In place of calculations or measurements, all entries below give a machine-learned model's estimate of what the named method would yield. Some random noise has been added.

According to ML-HSE06, the binding energy (neutral pair relative to its separate neutral parts, positive if bound) for the first-neighbour pair formed by a single Bi atom replacing O and substitutional Te on the O site in hexagonal La2O3 equals 0.0 eV.
As for an extra Cl atom between lattice sites next to substitutional H on the O site in Ga2O3 (C2/m) (remark: all defects neutral), the defect-defect binding energy with ML-HSE06 comes out at about 3.7 eV.
Entry for the nearest-neighbour pair of Bi on the Ge sublattice and a single Pd interstitial in SiGe, ordered as zinc blende (the real alloy is random): ML-HSE06 pair dissociation energy (energy needed to split the neutral pair into isolated neutral defects) = 0.49 eV.
Within ML-HSE06, the pair dissociation energy (energy needed to split the neutral pair into isolated neutral defects) for a single F atom replacing P next to a single O interstitial in zinc-blende GaP comes to 3.2 eV.
What does ML-r2SCAN give for the segregation energy (final minus initial energy as the dopant leaves the semiconductor interior for the best interface site) of Ga on the Ge sublattice at the Zr2Si/Ge(111) interface (remark: an idealized interface)? about -1.06 eV.
With ML-r2SCAN, the interfacial work of separation (both surfaces relaxed, impurity retained by the one that binds it more strongly) for the TiN(001)/SiC(110) (zinc blende structure) interface after the addition of 0.21 ML of F (remark: not checked against measurements) is 0.85 J/m².
Modelling the W interstitial at the buried interface of Mo3Si-covered SiGe(110) (remark: an idealized interface) with ML-r2SCAN, one finds that the bulk-to-interface segregation energy is -2.2 eV.
ML-r2SCAN+rVV10 | AgMg(110) in contact with ZnTiO3(0001) (ilmenite structure) across an interface containing 9.0 atoms/nm² of S (remark: this method failed a lab check: a work of adhesion's change between two substrates) | work of separation | about 1.3 J/m2
In the case of Sb(0001) in contact with C54-type TiSi2(001) across an interface containing a sheet density of 4.4e14 O atoms per cm² (remark: not checked against measurements), the interfacial work of separation from ML-r2SCAN is 0.32 J/m2.
Result for a single AsMg2V defect in silicon, ML-HSE06 level, overall cluster binding energy (all species neutral, positive when more stable than the fully separated parts): 5.9 eV.
